## orthorhombic Cs2(NO2)Br (space group Pbca, #61)
ML-HSE06+D3 results
formation energy: -1.30 eV per atom

## GaP (space group P63mc), (21-30) surface, from the bulk band edges
ML-HSE06 results
ionization energy: 5.59 eV

## hexagonal Li3Ti3NbV2O15 (space group P6_3mc, #186), (11-20) surface plane, from the bulk band edges
ML-r2SCAN results
ionization energy: 7.57 eV

## interface of In0.5625Ga0.4375As0.5625Sb0.4375 with In0.8125Ga0.1875As0.375Sb0.625 grown on InAs0.75P0.25(001)
ML-HSE06 with spin–orbit coupling results
remark: this method failed a lab check
hole barrier from the first layer into the second: -0.26 eV

## PbBr2 (space group Pnma), Br migration by the vacancy mechanism, charge: -1, path: the easiest
ML-r²SCAN+rVV10 on a learned potential's paths results
migration barrier: 0.37 eV

## InSe(0001) [P-6m2] with a SrCO3(001) [Pnma] overlayer
ML-r²SCAN+rVV10 with HSE06 band edges results
valence offset (film less substrate): -0.31 eV

## interface of NaSbO3 with PbSn0.25Ti0.75O3 grown on PbSnO3(001)
an ML model of a dielectric-dependent hybrid with spin–orbit coupling results
remark: this method failed a lab check
hole barrier from the first layer into the second: -1.34 eV

## monoclinic BaHg2Pt2 (space group C2/m, #12), (310) surface plane
ML-r2SCAN results
work function: 3.56 eV

## glassy Si0.65Y0.19B0.16O1.82
ML-r²SCAN with HSE06's shift results
remark: a learned potential made the glass; this method failed a lab check
predicted Tauc gap: 6.71 eV

## Cu(001) on matlockite-type LaOCl(001)
ML-r²SCAN+rVV10 with HSE06 band edges results
electron barrier: 1.57 eV

## glassy Ga0.15Ge0.27Si0.11Te0.47
ML-r²SCAN+D3 results
remark: a learned potential made the glass
formation energy: -0.05 eV/atom

## Pt3Lu on amorphous SiO2
ML-r2SCAN results
remark: a learned potential made the glass
unrelaxed work of separation: 0.98 J/m²